These calculated values have been blurred a little, so none is exact

With approximate HSE06, we obtain for a complex of F incorporated on the O sublattice and Sn incorporated on the Hf sublattice in monoclinic hafnium oxide a binding energy ((F_{O}-Sn_{Hf})• formed from F_{O}• + Sn_{Hf}×, positive = bound) of -0.09 eV. With approximate HSE06, we obtain for Si on In's site next to Zr on In's site in bixbyite In2O3 [Ia-3] a binding energy (neutral pair from neutral constituents, positive = bound) of -0.12 eV. Calculations on a complex of S incorporated on the N sublattice and a native N interstitial in gallium nitride with approximate HSE06 yield a binding energy ((S_{N}-Nᵢ)× formed from S_{N}• + Nᵢ′, positive = bound) of 0.86 eV.